# Predictions of a model fitted to DFT for real and hypothetical materials (not calculations)

When the interchange of one Ga atom and one Se atom in trigonal gallium selenide (Ga2Se) (space group P31m) (charge: 0) is calculated with ML-r2SCAN+rVV10, the energy required to interchange two atoms on nearby lattice sites is 1.02 eV.
We ran ML-r²SCAN on the interchange of one Rh atom and one Au atom in tetragonal Ti-V-Rh-Au compound Ti3V9Rh4Au4 (space group P4/n) (charge: 0) and found that its energy required to interchange two atoms on nearby lattice sites is -0.06 eV.
When B and Hf on each other's sites in Hf4BC2 (space group Cmcm) (charge: 0) is calculated with ML-r²SCAN, the energy required to interchange two atoms on nearby lattice sites is 9.20 eV.
When Si and Pd on each other's sites in La3Pd4Si4 (space group Immm) (charge: 0) is calculated with ML-r²SCAN, the energy required to interchange two atoms on nearby lattice sites is 0.51 eV.